Machine-learning estimates, not calculations

* P4/mmm BaNb4O6(001) on I4/mcm Zr2Si(001): ML-predicted r2SCAN+rVV10 work of separation 2.88 J/m²
* silica(101) [I-42d] with an orthorhombic TlAgTe(001) overlayer: ML-predicted r2SCAN+rVV10 work of separation 1.78 J/m²
* palmierite-type barium orthovanadate (0001) with a NaCl-type PaAs(100) overlayer: ML-predicted r2SCAN+rVV10 (remark: this method failed a lab check: work of separation) work of separation 0.7 J/m²
* cubic SrN2O6(100) with a cubic yttrium dodecaboride (100) overlayer: ML-predicted r2SCAN+rVV10 (remark: this method failed a lab check: work of separation) work of separation 1.63 J/m²
* Pnma SrRuO3(010) on Pnma Ba3GeO(010): ML-predicted r2SCAN+rVV10 (remark: this method failed a lab check: work of separation) work of separation 2.34 J/m²
* orthorhombic ScAlN2(100) [wurtzite (11-20)] with a hexagonal potassium arsenide (10-10) overlayer: ML-predicted r2SCAN+rVV10 work of separation 0.78 J/m²
* orthorhombic iron diphosphide (001) with an orthorhombic BaAg2(011) overlayer: ML-predicted r2SCAN+rVV10 (remark: this method failed a lab check: work of separation) work of separation 1.64 J/m²
* hexagonal YCu5(10-10) with a hexagonal molybdenum monocarbide (10-10) overlayer: ML-predicted r2SCAN+rVV10 work of separation 3.79 J/m²
* hexagonal hafnium(0001) with a cubic yttrium antimonide (100) overlayer: ML-predicted r2SCAN+rVV10 work of separation 2.17 J/m²
* cubic SrMg(100) with a hexagonal titanium(10-10) overlayer: ML-predicted r2SCAN+rVV10 work of separation 2.26 J/m²
* α-Co2Si(101) with a monoclinic molybdenum ditelluride (001) overlayer: ML-predicted r2SCAN+rVV10 work of separation 1.49 J/m²
* rock-salt ThGe(100) with a cubic LaPb3(100) overlayer: ML-predicted r2SCAN+rVV10 work of separation 1.44 J/m²
* Pm-3m BaMoO3(110) on P63/mmc Ti(10-11): ML-predicted r2SCAN+rVV10 work of separation 3.36 J/m²
* double perovskite tricalcium tungstate (001) with a cubic cadmium fluoride (110) overlayer: ML-predicted r2SCAN+rVV10 work of separation 1.53 J/m²
* pyrite-type palladium diantimonide (110) with a cubic ytterbium(110) overlayer: ML-predicted r2SCAN+rVV10 work of separation 2.6 J/m²
* cubic xenon(110) with a cubic SrPd2(100) overlayer: ML-predicted r2SCAN+rVV10 (remark: this method failed a lab check: work of separation) work of separation 0.31 J/m²
* orthorhombic silicon diselenide (100) with an orthorhombic InSbS3(001) overlayer: ML-predicted r2SCAN+rVV10 work of separation 0.15 J/m²
* hexagonal LiPd(0001) with a hexagonal chromium antimonide (0001) overlayer: ML-predicted r2SCAN+rVV10 work of separation 2.79 J/m²
* B2 NdCd(111) with a B2 TbZn(100) overlayer: ML-predicted r2SCAN+rVV10 work of separation 2.51 J/m²
* hexagonal magnesium(10-11) with a tetragonal titanium trialuminide (101) overlayer: ML-predicted r2SCAN+rVV10 work of separation 2.12 J/m²
* cubic ScPd3(111) with a trigonal tantalum hemicarbide (01-11) overlayer: ML-predicted r2SCAN+rVV10 work of separation 3.41 J/m²
* I-42m Zr3GeO8(001) on P21 HfZrO4(001) [ferroelectric hafnia (100)]: ML-predicted r2SCAN+rVV10 work of separation 3.43 J/m²
* P63/mmc AuSn(10-10) on I4/mmm Y2BiO2(103): ML-predicted r2SCAN+rVV10 work of separation 0.89 J/m²
* cubic spinel zinc thioaluminate (110) with a tetragonal barium ditelluride (112) overlayer: ML-predicted r2SCAN+rVV10 work of separation 0.55 J/m²
* cementite-type Cr3C(011) with a rhombohedral perovskite LaCuO3(01-12) overlayer: ML-predicted r2SCAN+rVV10 work of separation 6.1 J/m²
* Fd-3m YNi2(111) on P-3m1 SrMg2Bi2(0001): ML-predicted r2SCAN+rVV10 (remark: this method failed a lab check: work of separation) work of separation 2.07 J/m²
* hexagonal molybdenum phosphide (0001) with an orthorhombic AuSn4(001) overlayer: ML-predicted r2SCAN+rVV10 work of separation 3.16 J/m²
* cubic TiW(111) [bcc (111)] with a MgCu2-type ZrW2(100) overlayer: ML-predicted r2SCAN+rVV10 work of separation 5.3 J/m²
* cubic zinc telluride (111)A with a NaCl-type lithium iodide (111) overlayer: ML-predicted r2SCAN+rVV10 work of separation 0.71 J/m²
* post-perovskite CaPtO3(011) with a cubic SnF3(100) overlayer: ML-predicted r2SCAN+rVV10 work of separation 1.19 J/m²
* trigonal tellurium(10-10) with an orthorhombic silver metasilicate (011) overlayer: ML-predicted r2SCAN+rVV10 work of separation 1.02 J/m²
* orthorhombic copper diselenide (101) with a cubic cobalt disilicide (111) overlayer: ML-predicted r2SCAN+rVV10 work of separation 1.33 J/m²